Estimates, from a fitted model

By comparison, the ML-estimated thermal conductivity of CsKS (P4/nmm, tetragonal) is 0.27 W/(m K).

By comparison, the ML-estimated thermal conductivity of SnS3 is 3.7 W/(m K).

By comparison, the ML-estimated thermal conductivity of Cs3Bi2I6Br3 is 0.18 W/(m K).

By comparison, the ML-estimated thermal conductivity of Ca7P6H4O24 is 1.2 W/(m K).